ML-r2SCAN with HSE06 band edges gives the Li_Sr defect in monoclinic SrSeO3 (strontium selenite) (space group P2_1/m, monoclinic) (remark: further charges may be stable) an acceptor ionization energy (0/-) of 1.22 eV.